According to ML-r2SCAN+rVV10, carbon(0001) [P63/mmc] on strontium orthotitanate (001) [I4/mmm], coincidence cell 2 (remark: this method failed a lab check) has a W_sep of 0.4 J m-2.
At the ML-r2SCAN+rVV10 level, Cu2CdSiS4(110) [Pmn21] on In4Sn3O12(01-1) [P-1] (remark: this method failed a lab check) shows a W_sep of 0.7 J m-2.
At the ML-r2SCAN+rVV10 level, arsenic telluride (201) [C2/m] on barium fluoride (110) [Fm-3m] (remark: this method failed a lab check) shows a W_sep of 0.2 J m-2.
According to ML-r2SCAN+rVV10, cesium oxide (10-14) [R-3m] on molybdenum diselenide (0001) [P63/mmc], coincidence cell 2 (remark: this method failed a lab check) has a W_sep of 0.4 J m-2.
According to ML-r2SCAN+rVV10, V2MoO8(010) [Cmm2] on TaIr3(100) [Pm-3m], coincidence cell 3 (remark: this method failed a lab check) has a W_sep of 3.5 J m-2.
At the ML-r2SCAN+rVV10 level, gallium arsenide (110) [F-43m] on barium germanate (001) [P212121] (remark: this method failed a lab check) shows a W_sep of 0.6 J m-2.
According to ML-r2SCAN+rVV10, zirconium disulfide (0001) [P-3m1] on bismuth telluride (0001) [R-3m] (remark: this method failed a lab check) has a W_sep of 0.2 J m-2.
At the ML-r2SCAN+rVV10 level, Cu2MgSiSe4(010) [Pmn21] on SrZnF4(101) [I41/a] (remark: this method failed a lab check) shows a W_sep of 0.6 J m-2.
According to ML-r2SCAN+rVV10, beryllium oxide (10-10) [P63mc] on MgO2H2(0001) [P-3m1] (remark: this method failed a lab check) has a W_sep of 0.6 J m-2.
According to ML-r2SCAN+rVV10, ceria(110) [Fm-3m] on tin niobate (100) [C2/c] (remark: this method failed a lab check) has a W_sep of 1.0 J m-2.
At the ML-r2SCAN+rVV10 level, Si3Ge(112) [P-4m2] [diamond structure (110)] on pentaniobium trisilicide (101) [I4/mcm] (remark: this method failed a lab check) shows a W_sep of 3.3 J m-2.
According to ML-r2SCAN+rVV10, ruthenium aluminide (110) [Pm-3m] on BiGaO3(001) [Pcca] (remark: this method failed a lab check) has a W_sep of 1.6 J m-2.
According to ML-r2SCAN+rVV10, potassium bromide (100) [Fm-3m] on yttrium disilicide (10-10) [P6/mmm] (remark: this method failed a lab check) has a W_sep of 0.3 J m-2.
At the ML-r2SCAN+rVV10 level, boron phosphide (110) [F-43m] on copper germanium telluride (010) [Imm2], coincidence cell 3 (remark: this method failed a lab check) shows a W_sep of 0.9 J m-2.
According to ML-r2SCAN+rVV10, potassium hexachloroplatinate (111) [Fm-3m] on tungsten(110) [Im-3m] (remark: this method failed a lab check) has a W_sep of 1.4 J m-2.
According to ML-r2SCAN+rVV10, magnesium silicide (110) [Fm-3m] on lead zirconate (011) [Pbam] (remark: this method failed a lab check) has a W_sep of 1.3 J m-2.
According to ML-r2SCAN+rVV10, carbon(0001) [P63/mmc] on potassium triselenide (100) [Cmc21], coincidence cell 2 (remark: this method failed a lab check) has a W_sep of 0.2 J m-2.
According to ML-r2SCAN+rVV10, Ta4N5(001) [I4/m] on lanthanum zirconate (110) [Fd-3m] (remark: this method failed a lab check) has a W_sep of 1.2 J m-2.
At the ML-r2SCAN+rVV10 level, ruthenium monosilicide (110) [P213] on ruthenium monosilicide (110) [P213], coincidence cell 4 (remark: this method failed a lab check) shows a W_sep of 4.2 J m-2.
At the ML-r2SCAN+rVV10 level, P63/mmc Hf(0001) on P-3m1 CaMg2N2(10-11), fit 4 (remark: this method failed a lab check) shows a W_sep of 1.6 J m-2.
According to ML-r2SCAN+rVV10, Zr3O(10-11) [R-3c] on copper(110) [Fm-3m], coincidence cell 2 (remark: this method failed a lab check) has a W_sep of 3.4 J m-2.
At the ML-r2SCAN+rVV10 level, silver indium sulfide (101) [I-42d] on bismuth oxysulfide (011) [Pnnm], coincidence cell 2 (remark: this method failed a lab check) shows a W_sep of 0.6 J m-2.
At the ML-r2SCAN+rVV10 level, barium oxide (100) [Fm-3m] on bismuth tetratitanate (100) [C2/c] (remark: this method failed a lab check) shows a W_sep of 0.8 J m-2.
According to ML-r2SCAN+rVV10, Fd-3m ZnAl2O4(111) on Fd-3m ZnCr2O4(110) (remark: this method failed a lab check) has a W_sep of 3.8 J m-2.
At the ML-r2SCAN+rVV10 level, palladium diarsenide (100) [Pa-3] on GaO2H(100) [Pnma] (remark: this method failed a lab check) shows a W_sep of 0.3 J m-2.
According to ML-r2SCAN+rVV10, Pm-3m Ba3SnO(100) on P63/mmc Ru(10-10) (remark: this method failed a lab check) has a W_sep of 2.5 J m-2.
At the ML-r2SCAN+rVV10 level, zirconia(110) [Fm-3m] on lead titanate (100) [P4mm] (remark: this method failed a lab check) shows a W_sep of 2.1 J m-2.
According to ML-r2SCAN+rVV10, diplatinum silicide (101) [I4/mmm] on sodium hydride (100) [Fm-3m] (remark: this method failed a lab check) has a W_sep of 1.0 J m-2.
According to ML-r2SCAN+rVV10, R-3c CaCO3(10-14) on Fm-3m Cu(100), fit 4 (remark: this method failed a lab check) has a W_sep of 0.8 J m-2.
At the ML-r2SCAN+rVV10 level, copper aluminum oxide (01-12) [R-3m] on CsS(011) [Immm] (remark: this method failed a lab check) shows a W_sep of 0.4 J m-2.
At the ML-r2SCAN+rVV10 level, Cmc21 Ca3Ti2O7(110) on C2/m As2Te3(100) (remark: this method failed a lab check) shows a W_sep of 0.3 J m-2.
According to ML-r2SCAN+rVV10, F-43m GaAs(110) on I-42d AgInSe2(110) (remark: this method failed a lab check) has a W_sep of 1.0 J m-2.